Neither calculated nor measured, every value below is a machine-learned model's estimate of what the named method would find. Some random noise has been added.

We consider the barium(110)/tantalum hemicarbide (01-11) interface after the addition of 10.0 atoms of Al per square nanometre (remark: this method has passed no lab check, and failed one on pairs that react), for which the surrogate r2SCAN+rVV10 film-substrate work of separation (including relaxation, with the impurity remaining on the surface where it is more stable) is about 2.0 J/m^2.
The short answer is that the surrogate r2SCAN+rVV10 impurity-modified work of separation for thallium(0001) on platinum silicide (011) with 6.0 O atoms per square nanometre where the two meet (remark: this method has passed no lab check, and failed one on pairs that react) is 1.4 J/m^2.
In the case of the niobium(110)/sodium chloride (110) boundary decorated with an amount of N equivalent to 2/3 ML (remark: this method failed a lab check: a work of adhesion's change between two substrates), the relaxed work of separation (cost per unit area of detaching the film, with the impurity on the more favourable face) from surrogate r2SCAN+rVV10 is about 0.9 J/m^2.
For an overlayer of silver(111) on TaN-terminated ditantalum nitride (11-21) with 11.8 atoms/nm² of S at the buried interface (remark: this method has passed no lab check, and failed one on pairs that react), the surrogate r2SCAN+rVV10 relaxed work of adhesion is about 0.74 J/m^2.
The work of adhesion (energy per area to part the interface into relaxed surfaces, leaving the impurity where the energy is lower) that surrogate r2SCAN+rVV10 assigns to the interface between beryllium(0001) and B-terminated niobium diboride (0001) containing 1.4e15 atoms/cm² of S (remark: this method has passed no lab check, and failed one on pairs that react) is 1.3 J/m^2.
Question: For the nickel(111)/lanthanum oxybromide (001) interface with a sheet density of 2.3e14 F atoms per cm² (remark: this method failed a lab check: a work of adhesion's change between two substrates), what is the relaxed separation work (lower of the values for leaving the impurity on the film or on the substrate) in surrogate r2SCAN+rVV10? Answer: about 0.8 J/m^2.
Here the work of separation (relaxed separated slabs minus the joined interface, per unit area, with the impurity on its preferred side) for silver(111) on yttrium fluoride (111) with Mg impurities at 3.4e14 cm⁻² trapped beneath the film (remark: this method failed a lab check: a work of adhesion's change between two substrates) is given by surrogate r2SCAN+rVV10 as about 1.10 J/m^2.
Surrogate r2SCAN+rVV10 predicts the work of separation (relaxed, with the impurity staying on whichever surface gives the lower energy) for rhodium(001) on scandium phosphate (100) with 7.9 atoms/nm² of Cl where the two meet (remark: this method failed a lab check: a work of adhesion's change between two substrates) to be about 0.3 J/m^2.
Modelling the palladium(001)/niobium nitride (001) interface with C at an areal density of 10.3 nm^-2 (remark: this method has passed no lab check, and failed one on pairs that react) with surrogate r2SCAN+rVV10, one finds that the impurity-modified work of separation is about 1.5 J/m^2.
With the surrogate r2SCAN functional, the relaxed work of separation (impurity left on the energetically preferred surface) for palladium(111) in contact with Al-terminated lithium aluminate (101) across an interface containing P at an areal density of 12.0 nm^-2 (remark: not checked against measurements) works out to 0.6 J/m^2.
